NiSi(210) (MnP type) covered by Ir(111) by ML-r2SCAN+rVV10 (remark: this method failed a lab check) -> reversible work per unit area to separate the interface into two free surfaces 4.1 J/m^2
AlGaAg₂O₄ (P3̄m1), N at the O position by ML-DD-RSH-CAM (remark: further charges may be stable) -> (0/1-) acceptor level above the valence band 1.5 eV
Ta₂Si(101) (CuAl2 type) covered by Pt(111) by ML-r2SCAN+rVV10 (remark: this method failed a lab check) -> reversible work per unit area to separate the interface into two free surfaces 5.3 J/m^2
non-crystalline Te₇₃Si₁₉Hf₈ by ML-r2SCAN with HSE06's shift (remark: a learned potential made the glass; this method failed a lab check) -> predicted Tauc optical gap 1.0 eV
non-crystalline Al₀.₄₅Si₀.₃₈Y₀.₁₂B₀.₀₅O₀.₅₇N₀.₇₅ by ML-r2SCAN with HSE06's shift (remark: a learned potential made the glass; this method failed a lab check) -> predicted Tauc optical gap 4.6 eV
Zr3WN6 (I41/amd) by ML-r2SCAN meta-GGA -> predicted bandgap 1.1 eV
Ti21V12C9S3N23 (C2/m) by ML-r2SCAN meta-GGA -> intrinsic resistivity at 300 K 77 μΩ cm
non-crystalline Y₂O₃-HfO₂-SrO (molar ratio 65.3:23.1:11.6) by ML-r2SCAN+rVV10 (remark: a learned potential made the glass) -> ΔE_f -3.8 eV per atom
Ag₂O(110) (Pn3̄m)/V₂MoO₈(010) (Cmm2) interface by ML-r2SCAN+rVV10 with HSE06 band edges -> E_v(Ag₂O) - E_v(V₂MoO₈) 1.1 eV
Hg₂Ta₃Be₂C₄(0001) surface (R3̄m) by an ML model of the study of adsorption in HSE06 (starting from r2SCAN's structures) -> hydrogen adsorption energy calculated with the HSE06 hybrid functional 0.4 eV
Ta₂LaRbO₇(102) surface (P4/mmm), from the bulk band edges by ML-HSE06 hybrid DFT -> VBM depth below vacuum 7.1 eV
Cu₃Sr₂O₅ (Cmmm) by ML-r2SCAN meta-GGA -> average linear thermal expansion coefficient at room temperature 12 10⁻⁶/K
bilayer NbTi2Te2 by ML-r2SCAN+rVV10 (remark: this method failed a lab check) -> energy per unit area required to separate the layers 0.40 J/m^2
Ag₂BaSiTe₂S₂ (C2) by ML-r2SCAN meta-GGA -> clamped-ion permittivity ε_∞ computed with the r2SCAN functional 6.9
NpBa₃KS₆ (R3̄c) by ML-r2SCAN+rVV10 -> formation energy -2.1 eV per atom
Rh₃Pt₄CuTi₈ (C2/m) by ML-r2SCAN meta-GGA -> plasma frequency ω_p 3.2 eV
Cd₃Ni on an a-ZrO₂ substrate by ML-r2SCAN meta-GGA (remark: a learned potential made the glass) -> unrelaxed W_sep 0.6 J/m^2
Fe₂B (Pbcn) by ML-r2SCAN meta-GGA (remark: without LO-TO splitting) -> top zone-centre optical mode 658 cm^-1
Rb₃Ge₄ (Immm) by ML-HSE06 hybrid DFT -> predicted bandgap 0.0 eV
PbBa₃S₄(310) surface (Pm3̄m) by ML-r2SCAN+rVV10 -> E_surf 0.5 J/m^2
amorphous Al53B39La8 oxynitride with 7% N by ML-r2SCAN meta-GGA (remark: a learned potential made the glass) -> ε(0) 8
Mg₂ScB₂VN₆ (P3m1) by ML-DFT (PBEsol) -> formation energy -1.2 eV per atom
VRh₃/InAlP₂(110) metal-semiconductor junction by ML-r2SCAN with HSE06 band edges (remark: this method failed a lab check) -> n-type barrier height 1.1 eV
Sn2Ir12Si7 (P42/mnm) by ML-r2SCAN meta-GGA -> predicted bandgap 0.0 eV
Al₄ZnCa₃O₁₀(101) surface (Aem2) by ML-r2SCAN meta-GGA -> VBM depth below vacuum 5.7 eV
K3Rb6Cl2O3F (C2/c) by ML-r2SCAN+rVV10 -> effective mass of electrons 0.4 m_0
CuAlTe₂(110) (I4̄2d)/AlInN₂(100) (Pmc2₁) [wurtzite (11-20)] interface by ML-r2SCAN+rVV10 with HSE06 band edges -> E_v(CuAlTe₂) - E_v(AlInN₂) 1.2 eV
PtSb/GaAs(100) metal-semiconductor junction by ML-r2SCAN meta-GGA -> interface energy per unit area 0.7 J/m^2
NiTlSiTe₃ (C2) by ML-r2SCAN meta-GGA -> clamped-ion permittivity ε_∞ computed with the r2SCAN functional 14
Pd₂BiCoLi₂ (C2) by ML-r2SCAN meta-GGA -> plasma frequency ω_p 2.6 eV
Ag₃NSeO₃ (R3c), C at the N position by ML-DD-RSH-CAM (remark: further charges may be stable) -> (0/1-) acceptor level above the valence band 1.8 eV
HfYO₃F (Fm3̄m), temp. 300 K by ML-r2SCAN meta-GGA -> isotopically pure κ_ph 4 W/mK